formula  space group  theory  least unscreened plasma energy over polarisations [eV]
hexagonal Ta₃FeC₂ (tantalum iron carbide)  P6₃/mmc  ML-r2SCAN  2.48
trigonal Ti₄MoNb₅ intermetallic  P3m1  ML-r2SCAN  3.45
Mg2Zn3Ge16Sb6Ru4Rh  P1  ML-r2SCAN  1.27
Al5AgPtRhW2  P4/mmm  ML-r2SCAN  3.66
orthorhombic Ca₄Cu₃Mn intermetallic  Pmm2  ML-r2SCAN  2.44
monoclinic Sr₂Cu₃Ni₂ intermetallic  C2/m  ML-r2SCAN  2.74
CaPd7Zr2P2  C2/m  ML-r2SCAN  2.33
tetragonal Zr₂AuRu₅B₂ (zirconium gold ruthenium boride)  P4/mbm  ML-r2SCAN  2.43